Surrogate-model predictions for known or invented materials:

an ML model of a dielectric-dependent hybrid + spin-orbit coupling gives the PbHf0.75Sn0.25O3/KNbO3 heterojunction grown on LaScO3(001) (remark: this method failed a lab check) a conduction band discontinuity ΔEc (positive if higher in the second layer) of -1.15 eV.

an ML model of a dielectric-dependent hybrid + spin-orbit coupling gives the PbTi0.25Ge0.75O3/BaTiO3 heterojunction grown on LaAl0.25Sc0.75O3(001) (remark: this method failed a lab check) a conduction band discontinuity ΔEc (positive if higher in the second layer) of 0.01 eV.

an ML model of a dielectric-dependent hybrid + spin-orbit coupling predicts that the AgSbO3/SrZr0.25Ti0.75O3 heterojunction grown on PbSnO3(001) (remark: this method failed a lab check) has a conduction band discontinuity ΔEc (positive if higher in the second layer) of 2.08 eV.

an ML model of a dielectric-dependent hybrid + spin-orbit coupling gives the β-(In0.125Ga0.875)2O3/β-(Al0.75Ga0.25)2O3 heterojunction grown on β-Ga2O3(001) (remark: this method failed a lab check) a conduction band discontinuity ΔEc (positive if higher in the second layer) of 1.42 eV.